Output of a DFT surrogate for materials that may not exist (not calculations)

When the O vacancy (Vac_{O}) in AlVO4 in I41/amd (in the growth environment that most promotes this defect) is calculated with ML-r2SCAN with HSE06 band edges (remark: further charges may be stable), the E_form (E_F at midgap) is 1.76 eV.
We ran ML-r²SCAN on Nd2Gd4LuMg4Cu3O16 in P4/mmm and found that its electron band mass is 0.81 mₑ.
When Ta2Se on ZnTe(001) is calculated with ML-r²SCAN, the interfacial energy is 0.18 J m-2.
We ran ML-r2SCAN with HSE06 band edges on the ScCo2/gallium nitride (000-1) metal-semiconductor junction (remark: this method failed a lab check) and found that its Schottky barrier to the conduction band is 0.31 eV.
We ran ML-r²SCAN on La4Cu3Si in P4/mmm and found that its modulus of rigidity is 21.5 GPa.
When F on S's site in LaPS in Pnma is calculated with ML-HSE (remark: further charges may be stable), the trap level E_t − E_v (0/+) is 0.74 eV.
We ran ML-r²SCAN on X1-Lu2SiO5(001) surface and found that its ionization energy is 6.42 eV.
We ran ML-r2SCAN+rVV10 on amorphous As42Sb21Se37 (remark: a learned potential made the glass) and found that its Young's modulus E is 20.6 GPa.